Estimates, from a fitted model

ML-estimated band gap energy [eV]
Na3YbSb1.94P0.06 = 0.81
Li1.01Cu0.99ZnGeS4 = 2.52
La6Ni4PbO14 = 2.95
Sb1.6La0.4Te3 = 0.35
iron trisulfide (P21/m) = 1.03
KIn2AuSe4 = 1.60
CsNb0.96Sb0.04O3 = 3.69
Lu3FeGaS7 = 1.52